{"compound": "SnPo", "space_group": "Fm-3m", "method": "ML-r2SCAN+rVV10", "αV/3 at 300 K [×10⁻⁶ K⁻¹]": 23.0}
{"compound": "hexagonal CeZr₃C₂N₂", "space_group": "P6₃mc, hexagonal", "method": "ML-r2SCAN, quasi-harmonic to first order", "r2SCAN-calculated average linear thermal expansivity at T = 300 K [×10⁻⁶ K⁻¹]": 6.6}